Approximate values from a learned model for possibly hypothetical materials (not simulated directly):

Q: What does ML-r²SCAN give for Ti3Pd4Zn2 in C2/m?
A: The best-axis ρλ is 18.6 ×10⁻¹⁶ Ω m².